Al2SeTe2 (I41md), (110) surface plane, from the bulk band edges / ML-HSE06 / ionization potential 5.85 eV
junction between gallium antimonide and InAsP (P fraction 0.875) (substrate: GaAs0.4375Sb0.5625(110)) / ML-HSE06 with spin–orbit coupling (remark: this method failed a lab check) / electron barrier from the first layer into the second -0.46 eV